Neural-network predictions for possibly hypothetical materials (not first-principles results):

Compound	Symmetry	Case	Functional	Remark	Result
YSn₃/GaP(110)	-	-	ML-r2SCAN meta-GGA	-	interface energy 0.29 J m⁻²
Cu(Li) alloy at 650 K	-	-	ML-r2SCAN meta-GGA	-	Gibbs energy of GB segregation -0.24 eV
Ge₃SiO	P3	substitutional carbon impurity at the silicon site	ML-DD-RSH-CAM	further charges may be stable	(1+/0) thermodynamic transition level above the valence band edge 0.01 eV
CoHfTa metallic glass (atomic ratio Co:Hf:Ta = 68:21:11)	-	-	ML-r2SCAN meta-GGA	a learned potential made the glass	formation energy -0.06 eV/atom
C₁₃H₉ClN₂O₂S (100) surface	P1̄	-	ML-r2SCAN meta-GGA	-	γ_surf 0.06 J m⁻²
Cu3Mo3Cl2O9F4	P-1	-	ML-r²SCAN+U	-	predicted band gap 1.92 eV
SrAs2S4	P1	S on As's site	ML-r²SCAN+rVV10 with HSE06 band edges	further charges may be stable	(1+/0) thermodynamic transition level above the valence band edge 0.72 eV
Au₈Zn₆ScMg	P1	-	ML-r2SCAN meta-GGA	-	ΔH_f -0.35 eV/atom
a-Ge–Si–Zr–O (24 at.% Ge, 7.7 at.% Si, 1.7 at.% Zr and 66.7 at.% O)	-	-	ML-r²SCAN+rVV10	a learned potential made the glass	formation energy -2.08 eV/atom
GaSb0.0625P0.9375/In0.5Al0.5As on In0.25Al0.75As0.75Sb0.25(001)	-	-	ML-HSE06 + SOC	this method failed a lab check	valence band offset E_v(GaSb₀.₀₆₂₅P₀.₉₃₇₅) − E_v(In₀.₅Al₀.₅As) 0.32 eV
Ba2MnF6	I4/mmm	-	ML-r²SCAN and HSE06	-	optical permittivity ε_opt 2.38
Cu₃Fe₂V₂Zr₃O₁₇	R3m	-	ML-r²SCAN+U+rVV10	-	ΔH_f -2.31 eV/atom
amorphous Si5Sb8S87 (at.%)	-	-	ML-r²SCAN+D3	a learned potential made the glass	formation energy -0.06 eV/atom
NiZn₄S₅	P1	-	ML-r2SCAN meta-GGA	-	hole eff. mass 1.79 m_e
largely disordered TiY in contact with HfO₂	-	-	ML-r2SCAN meta-GGA	a learned potential made the glass	rigid work of separation 4.35 J m⁻²
amorphous Ti64Zr29Si7 oxide	-	-	ML-r²SCAN+rVV10	a learned potential made the glass	formation energy -3.38 eV/atom
amorphous La66Be23Si11 oxide	-	-	ML-HSE06 hybrid DFT	a learned potential made the glass	predicted band gap (tail states included) 5.09 eV
Ti₄Sr₃BaO₁₂	I4mm	-	ML-r²SCANh	-	optical permittivity ε_opt 5.12
Pd₂MgB₂N (112) surface	I4/mmm	-	ML-r2SCAN meta-GGA	-	ΔE_ads(NH₃) at the r²SCAN level -1.20 eV
BaGe on InP(001)	-	-	ML-r2SCAN meta-GGA	-	interface energy -0.42 J m⁻²
ScBi₂Li₃S₆	C2/m	vacant scandium site, under the most favorable growth conditions for the defect	ML-r²SCAN+rVV10 with HSE06 band edges	further charges may be stable	midgap formation energy 0.06 eV
Zn₇CdSe₈	F4̄3m	Znᵢ migration, ion charge: 2, path: the easiest	ML-HSE06 on a learned potential's paths	-	migration barrier 0.75 eV
Y₄BaO₇	Pnma	neutral vacant oxygen site, oxygen-rich environment	ML-r2SCAN meta-GGA	-	formation energy 6.63 eV
CoCdLa₂O₆	R3̄	-	ML-r²SCAN+U	-	modulus of rigidity (G) 47.5 GPa
Ta₄PdCs₆F₂₈	P1	-	ML-HSE06 hybrid DFT	-	predicted band gap 4.37 eV
V₃TcO₆	R3	neutral vacant oxygen site, oxygen-rich environment	ML-r2SCAN meta-GGA	-	formation energy 5.12 eV
a-Sn–Zn–In–Hf–O (14.4 at.% Sn, 13.3 at.% Zn, 7.4 at.% In, 3.9 at.% Hf and 61 at.% O)	-	-	ML-r2SCAN meta-GGA	a learned potential made the glass	static relative permittivity ε_r 15.6
As₂Te₃	R3̄m	substitutional oxygen impurity at the arsenic site	an ML model of the study of a defect (r²SCAN+rVV10, against HSE06's band edges)	further charges may be stable	mid-gap defect formation energy in the most favourable chemical-potential limit 0.91 eV
YSi₂	Cmcm	silicon vacancy hopping, path: the easiest	ML-r²SCAN on a learned potential's paths	-	migration barrier 0.38 eV
Ag2MgSnS4	I-4	Sb on Sn's site, in the growth that favours it most	ML-r²SCAN with HSE06 band edges	further charges may be stable	midgap formation energy 0.68 eV
PbO	Pbcm	Ce on Pb's site	ML-r²SCAN+rVV10 with HSE06 band edges	further charges may be stable	(1+/0) thermodynamic transition level above the valence band edge 2.95 eV
PtSi₃As₂	P1	substitutional oxygen impurity at the arsenic site	ML-HSE06 hybrid DFT	further charges may be stable	(1+/0) thermodynamic transition level above the valence band edge 0.43 eV